However they are worded, all statements below give machine-learned estimates of the named method's results, not calculations or measurements. Some random noise has been added.

What does ML-r2SCAN+rVV10 give for the relaxed work of separation (impurity left on the energetically preferred surface) of an overlayer of Hf(0001) on ZrO2(210) (polar orthorhombic hafnia type) with 6.0e14 Mg atoms per square centimetre at the buried interface (remark: this method failed a lab check: a work of adhesion's change between two substrates)? 1.93 J m⁻².
For the Ag(111)/rock salt-type SrO(001) interface with an amount of Si equivalent to 0.89 ML (remark: not checked against measurements), ML-DFT (r2SCAN) gives the relaxed interfacial work of separation as 0.7 J m⁻².
Density functional theory with ML-r2SCAN+rVV10 puts the separation energy per unit area (after relaxation, impurity kept on the side that minimizes the energy) for Ag(111) on Fe2P-type Pd2Si(11-21) with H at a coverage of 0.40 ML trapped beneath the film (remark: this method has passed no lab check, and failed one on pairs that react) at 2.2 J m⁻².
Question: For Pb(001) on Sn-terminated 211 MAX-type Zr2SnC(0001) with H at 1.09 monolayer coverage between them (remark: not checked against measurements), what is the separation energy per unit area (after relaxation, impurity kept on the side that minimizes the energy) in ML-DFT (r2SCAN)? Answer: 0.0 J m⁻².
ML-DFT (r2SCAN) predicts the work of separation after relaxation for the Sb(0001)-on-C40-type TaSi2(10-11) interface carrying 2.0e14 atoms/cm² of B (remark: not checked against measurements) to be 0.6 J m⁻².
The ML-DFT (r2SCAN) value of the work of separation after relaxation for the Cu(001)/N-terminated TaN(0001) (tungsten carbide type) stack with 0.31 ML of F between the layers (remark: not checked against measurements) is 0.8 J m⁻².
The ML-DFT (r2SCAN) number for the interfacial work of separation (both surfaces relaxed, impurity retained by the one that binds it more strongly) of Mo(110) on Ti-terminated tetragonal perovskite-type PbTiO3(100) with H at a coverage of 3/4 ML between them (remark: not checked against measurements) is about 0.55 J m⁻².
